| formula | space group | system | method | remark | result |
|---|---|---|---|---|---|
| tetragonal ZnCsAs | I4/mmm | - | ML-DFT-HSE06 | - | formation energy from the elements -0.47 eV/atom |
| Na14Cd3Pa4O20 | P-1 | - | ML-DFT-r2SCAN | - | shear modulus 41.1 GPa |
| cubic NiYSb | F4̄3m | interstitial H atom (Hᵢ), under the most favorable growth conditions for the defect | ML-r2SCAN with HSE06 band edges | further charges may be stable | E_form (EF at midgap) 1.38 eV |
| Sr3(BO3)P | P63/mmc | O vacancy, in the growth that favours it most | ML-r2SCAN with HSE06 band edges | further charges may be stable | E_form (EF at midgap) 1.35 eV |
| rhombohedral Be₄CaCN₂ (0001) | R3̄m | from the bulk band edges | ML-DFT-r2SCAN | - | E_vac − E_VBM 2.34 eV |
| BaCO3 | Pnma | Cl on O's site | ML-r2SCAN with HSE06 band edges | further charges may be stable | ε(-/0) − Ev 3.68 eV |
| orthorhombic CdMg₂O₃ (011) | Immm | - | an ML model of the study of adsorption in HSE06+D4 (starting from r2SCAN's structures) | - | HSE06-D4 adsorption energy of H₂O -0.96 eV |
| hexagonal AlN(101̄0)/orthorhombic Cu₂MgSiS₄(010) interface | - | - | ML-r2SCAN+rVV10 | this method failed a lab check | interface separation energy 1.06 J/m2 |
| amorphous silicon boron sodium oxide (Si₀.₅₆B₀.₂₇Na₀.₁₇O₁.₆₁) | - | - | ML-r2SCAN with HSE06's shift | a learned potential made the glass; this method failed a lab check | estimated Tauc optical gap 7.05 eV |
| cubic magnesium sulfide | F4̄3m | substitutional Er impurity at the Mg site (Er_Mg) | ML-r2SCAN+rVV10 with HSE06 band edges | further charges may be stable; 4f levels left out | ε(0/+) − Ev 4.07 eV |
| trigonal PtBiSe (112̄1) | P3m1 | - | ML-r2SCAN+rVV10 | - | work function Φ 4.58 eV |
| triclinic Sn₃V₄Ti₃O₂₂ | P1̄ | - | ML-r2SCAN+rVV10 | - | CBM effective mass 3.2 m₀ |
| monoclinic ZnCu₂Ni₄ | C2/m | - | ML-DFT-r2SCAN | - | average linear thermal expansion coefficient at 300 K 13.1 ×10⁻⁶ K⁻¹ |
| orthorhombic gallium oxide | Pna2₁ | substitutional N impurity at the O site (N_O) | ML-DFT-HSE06 | further charges may be stable | ε(-/0) − Ev 1.81 eV |
| orthorhombic Zn₅Ti₂Th₂Y₂N₄ | Pmmm | - | ML-DFT-r2SCAN | - | estimated E_gap 0.00 eV |
| orthorhombic calcium selenogallate | Fddd | substitutional Fe impurity at the Ga site (Fe_Ga) | ML-DFT-HSE06 | further charges may be stable | ε(0/+) − Ev 0.01 eV |